intermetallic AgAu5 (101) surface in C2/m
functional: ML-r2SCAN meta-GGA
surface energy per unit area: 0.91 J m⁻²